ML estimates for possibly hypothetical materials:

ML-r2SCAN on a learned potential's paths run on hexagonal beryllium oxide (P6_3mc), oxygen vacancy diffusion, ion charge: -2, path: the easiest finished: activation barrier for hopping = 2.33 eV
ML-r2SCAN on a learned potential's paths run on HfIn3 (I4/mmm), In migration by the interstitial mechanism, path: the easiest finished: activation barrier for hopping = 0.35 eV
ML-r2SCAN on a learned potential's paths run on hexagonal Si6Ga5 (P6_3/mmc), silicon vacancy diffusion, path: the easiest finished: activation barrier for hopping = 0.54 eV
ML-r2SCAN on a learned potential's paths run on cubic dicalcium silicate (Fd-3m), oxygen vacancy diffusion, ion charge: -2, path: the easiest finished: activation barrier for hopping = 0.83 eV